Machine-learning estimates for real and hypothetical materials (not simulated directly)

We ran ML-r2SCAN on a learned potential's paths on aluminum vacancy (V_Al) diffusion in Al2GeO5 in P21/c, #14 (ion charge: 3, path: the easiest) and found that its migration barrier Em is 1.82 eV.
We ran ML-r²SCAN on Ir-doped Pt at 900 K and found that its grain boundary segregation free energy is 0.05 eV.
When the PdBi2/ML ZrNCl junction is calculated with ML-r2SCAN+rVV10 with HSE06 band edges (remark: this method failed a lab check), the ΦBn is 0.14 eV.
We ran ML-r2SCAN with HSE06 band edges on Pt5Ga3/BAs(001) (remark: this method failed a lab check) and found that its ΦBn is 1.38 eV.